LiTa3O5F6 (space group C2/c) was studied in ML-r²SCANh, where its electronic permittivity equals 3.1.